ML estimates for materials that may not exist:

V3Co intermetallic [Pm-3n] by ML-r²SCAN -> plasma frequency 3.42 eV
Mg2Au5Ge (magnesium gold germanide) [Cmmm] by ML-r²SCAN -> plasma frequency 6.33 eV
MgIr5 [Cmmm] by ML-r²SCAN -> plasma frequency 5.07 eV
CuFeNi intermetallic [P6_3/mmc] by ML-r²SCAN -> plasma frequency 6.29 eV
Ba3PdPt intermetallic [C2/m] by ML-r²SCAN -> plasma frequency 2.03 eV
Ca3La2Au2 intermetallic [C2/m] by ML-r²SCAN -> plasma frequency 2.27 eV
Y5Ag4Bi2 intermetallic [P-1] by ML-r²SCAN -> plasma frequency 2.16 eV
Mo3Ag2Si5 (molybdenum silver silicide) [Pmmn] by ML-r²SCAN -> plasma frequency 2.33 eV